# ML estimates for known or invented materials (not first-principles results)

Formula, Space group, Functional, r2SCAN band gap without spin-orbit coupling [eV]
Ca2SnF2S2, C2/m, ML-r2SCAN, 1.85
tetragonal RhMg2H5, #129, ML-r2SCAN, 0.47
trigonal ZrSn2F6, #164, ML-r2SCAN, 1.65
monoclinic Ge15H8P2OS, #4, ML-r2SCAN, 1.43
cubic Lu2BaO4, #227, ML-r2SCAN, 3.44
Na2TiMoO6, C2, ML-r2SCAN, 3.23
RuSi64, Pnma, ML-r2SCAN, 0.51
PdF2, I4/mmm, ML-r2SCAN, 1.08
SnGeS2, Pca21, ML-r2SCAN, 1.14
triclinic C30H30HgN4, #2, ML-r2SCAN, 1.90
CsRb2YSc2Se4S2, Cmm2, ML-r2SCAN, 1.76
triclinic C34H30N4O12, #2, ML-r2SCAN, 2.39
triclinic C16H12Cl2N4Zn, #2, ML-r2SCAN, 2.50
orthorhombic I2OTe2, #72, ML-r2SCAN, 0.63
RbCaCdBr5, C2/c, ML-r2SCAN, 3.93
orthorhombic Mg10Na2Ba5K4P12, #63, ML-r2SCAN, 1.49
monoclinic LiSb2P3O12, #14, ML-r2SCAN, 3.17
monoclinic C6H2I4, #14, ML-r2SCAN, 2.55
CsMg(BF4)3, P1, ML-r2SCAN, 8.27
monoclinic SnSr2O2S2, #12, ML-r2SCAN, 2.88
La2HfN2Se2, I4/mmm, ML-r2SCAN, 1.23
monoclinic Ca2GeP2, #14, ML-r2SCAN, 0.74
triclinic Cr2Ag2O7, #2, ML-r2SCAN, 1.42
trigonal CdI2, #164, ML-r2SCAN, 2.68
monoclinic Sc2AsRhO6, #15, ML-r2SCAN, 1.72
monoclinic Ag2KPSe3S, #8, ML-r2SCAN, 0.91
CaAgBiSe3, P21/m, ML-r2SCAN, 1.22
triclinic Ni2LiNaRb2Se4, #2, ML-r2SCAN, 0.74
C4H6O7Mg, P21, ML-r2SCAN, 5.03
monoclinic NbTa2K3Br18, #5, ML-r2SCAN, 1.56
monoclinic H14C16INO, #4, ML-r2SCAN, 3.17
monoclinic PtZnNa2O4, #10, ML-r2SCAN, 1.55